Machine-learning estimates (not calculations).

We ran ML-r²SCAN on HfUCo4Ni4Ge4 (Cmmm) and found that its formation energy is -0.35 eV/atom.
When tetragonal C$_{24}$H$_{28}$LiB$_{8}$S$_{4}$Sm (I$\bar{4}$) is calculated with ML-r2SCAN+rVV10, the mean electron effective mass is 3.1 m_e.